ML estimates for known or invented materials (not first-principles results).

Compound  Space group  Theory  Estimated band gap [eV]
C₁₃H₁₆N₂O₅  P1̄  ML-HSE06  3.6
C₁₀H₈N₂O₈Se₂As₂  P1̄  ML-HSE06  3.8
VTi₆S₁₂  P4̄m2  ML-HSE06  0.0
RbTlUCl6  C2  ML-HSE06  3.2
GaZnVCaO₆  C2/c  ML-HSE06  4.2
MnSrNI  Pmmn  ML-HSE06  2.3
ScYO₃  P3̄m1  ML-HSE06  5.3
NbCuTe₂  P2₁/m  ML-HSE06  0.0